Task: estimate the ML-r²SCAN+rVV10 result for PmSn3Te3 (space group P6_3/m, hexagonal).
Answer: absorptive part of the interband relative permittivity at 0.5 eV 9.7

Task: estimate the ML-r²SCAN+rVV10 result for NiTe3 (space group P-3m1, trigonal).
Answer: absorptive part of the interband relative permittivity at 0.5 eV 85

Task: estimate the ML-DFT-r2SCAN result for Sc2AgSn2Zn3 (space group P-4m2, tetragonal).
Answer: absorptive part of the interband relative permittivity at 0.5 eV 38.3

Task: estimate the ML-DFT-r2SCAN result for Sr2ScNi7Se3 (space group R3).
Answer: absorptive part of the interband relative permittivity at 0.5 eV 44.4

Q: What does ML-DFT-r2SCAN give for Fe2Ni6C (space group P4/mmm, tetragonal)?
A: The absorptive part of the interband relative permittivity at 0.5 eV is 75.

Task: estimate the ML-r²SCAN+rVV10 result for YS2 (space group P4/nmm, tetragonal).
Answer: absorptive part of the interband relative permittivity at 0.5 eV 1.40

Task: estimate the ML-DFT-r2SCAN result for SrIr2Ge2 (space group P4/nmm, tetragonal).
Answer: absorptive part of the interband relative permittivity at 0.5 eV 51

Task: estimate the ML-DFT-r2SCAN result for YSc2Al10 (space group Cmcm, orthorhombic).
Answer: absorptive part of the interband relative permittivity at 0.5 eV 91

Task: estimate the ML-DFT-r2SCAN result for Ti2FeSi2 (space group C2/m, monoclinic).
Answer: absorptive part of the interband relative permittivity at 0.5 eV 58

Q: What does ML-DFT-r2SCAN give for Mg24Cu7Sn3Au15 (space group Immm, orthorhombic)?
A: The absorptive part of the interband relative permittivity at 0.5 eV is 145.

Q: What does ML-DFT-r2SCAN give for Y2Pd4GeAs3 (space group P-4m2)?
A: The absorptive part of the interband relative permittivity at 0.5 eV is 68.

Task: estimate the ML-DFT-r2SCAN result for MgGa2Al3 (space group C2/m).
Answer: absorptive part of the interband relative permittivity at 0.5 eV 219